{"formula": "monoclinic La₄SrBa₃S₈F₄", "sg": "C2/m", "xc": "ML-r2SCAN", "m_e* [mₑ]": 0.8}
{"formula": "Mn2BiTe", "sg": "I4/mmm", "case": "(103) surface", "xc": "ML-RPBE", "DFT (RPBE) adsorption energy for N* [eV]": 0.9}
{"formula": "tetragonal Nb₄OP", "sg": "P4/mcc", "case": "(100)-oriented surface", "xc": "ML-r2SCAN", "work function Φ [eV]": 4.0}
{"formula": "tetragonal lanthanum digermanide (LaGe₂)", "sg": "I4₁/amd", "case": "(100)-oriented surface", "xc": "ML-r2SCAN", "work function Φ [eV]": 3.7}
{"formula": "triclinic C₁₂H₁₂Eu₂O₁₆", "sg": "P1̄", "xc": "ML-r²SCAN+rVV10", "estimated energy band gap [eV]": 0.4}
{"formula": "BaAl2Ge2O8", "sg": "C2/c", "xc": "ML-HSE06", "estimated energy band gap [eV]": 5.9}
{"formula": "hexagonal tungsten diselenide (WSe₂)", "sg": "P6₃/mmc", "case": "O incorporated on the Se sublattice (OSe), in the growth that favours it most", "xc": "ML-r²SCAN+rVV10 with HSE06 band edges", "remark": "further charges may be stable", "E_form (E_F at midgap) [eV]": 0.6}
{"formula": "amorphous Lu10Ag24Se66", "xc": "ML-r²SCAN with HSE06's shift", "remark": "a learned potential made the glass; this method failed a lab check", "estimated Tauc gap energy E_T [eV]": 1.0}
{"formula": "Ga₁₅Sb₆Te₄₀S₃₉ glass", "xc": "ML-r²SCAN+rVV10", "remark": "a learned potential made the glass", "energy of formation [eV/atom]": -0.2}
{"formula": "monoclinic KAuN₄O₁₂", "sg": "P2₁/c", "xc": "ML-r2SCAN", "remark": "without LO-TO splitting", "highest Γ-point phonon frequency [cm⁻¹]": 1594}
{"formula": "tetragonal NbTi₂B₄", "sg": "I4/mmm", "xc": "ML-r2SCAN", "estimated energy band gap [eV]": 0.0}
{"formula": "InAs/InP₀.₂₅As₀.₇₅ heterostructure (substrate: GaSb(110))", "xc": "ML-HSE06 with spin–orbit coupling", "remark": "this method failed a lab check", "conduction band lineup (second layer measured from the first layer) [eV]": 0.1}